Crystal & Space group & System & Functional & Remark & Result \\
\hline
Zr (0001)/β-gallia-structured Al2O3 (100) interface & - & - & ML-r2SCAN+rVV10 with HSE06 band edges & - & Schottky barrier height for electrons 1.83 eV \\
Fe3Ge & I4/mmm & - & ML-DFT-r2SCAN & - & Drude plasma energy ħΩ_p 6.16 eV \\
Gd5Er3O12 & I212121 & at 300 K & ML-DFT-r2SCAN & - & isotopically pure lattice thermal conductivity 10.3 W/mK \\
Mg3MoN4(001) surface & Pmmn & - & ML-r2SCAN+rVV10 & - & surface energy 1.19 J/m^2 \\
junction between β-Al0.5Ga1.5O3 and β-Al1.25In0.25Ga0.5O3 on a (−201) β-AlIn0.25Ga0.75O3 substrate & - & - & an ML model of a dielectric-dependent hybrid+SOC & this method failed a lab check & CBO (second layer relative to the first layer) 0.45 eV \\
amorphous Hf69Ga31 oxynitride with 11% N & - & - & ML-r2SCAN+rVV10 & a learned potential made the glass & density 8.45 g cm⁻³ \\
Ca2GePdC & P-6m2 & - & ML-DFT-r2SCAN & - & Drude plasma energy ħΩ_p 4.56 eV \\
V2Mo3Cr2 & C2/m & - & ML-DFT-r2SCAN & - & heat of formation 0.01 eV atom⁻¹ \\
amorphous Si31Se69 & - & - & ML-r2SCAN+D3 & a learned potential made the glass & estimated Eg excluding tail states 2.38 eV \\
Y0.52Si0.38Ba0.1O1.074N0.377 glass & - & - & ML-r2SCAN+rVV10 & a learned potential made the glass & density 4.44 g cm⁻³ \\
Rh (001)/4H-structured SiC (10−10) interface & - & - & ML-r2SCAN+rVV10 with HSE06 band edges & - & Schottky barrier height for electrons 1.91 eV \\
HgRa3Te4 & P21 & - & ML-r2SCAN+rVV10 & - & heat of formation -1.53 eV atom⁻¹ \\
Mg3SnO5 & Pmma & - & ML-DFT-r2SCAN & - & estimated band gap 2.85 eV \\
PbTiO3/KSbO3 on Ba0.5Pb0.5Zr0.5Ti0.5O3(001) & - & - & an ML model of a dielectric-dependent hybrid+SOC & this method failed a lab check & CBO (second layer relative to the first layer) -2.28 eV \\
Im-3m Nb(110) on Im-3 CoSb3(110) & - & - & ML-r2SCAN+rVV10 with HSE06 band edges & this method failed a lab check & Schottky barrier height for electrons 0.63 eV \\
Na2TiF6 & P321 & temp. 300 K & ML-DFT-r2SCAN & - & isotopically pure lattice thermal conductivity 0.98 W/mK \\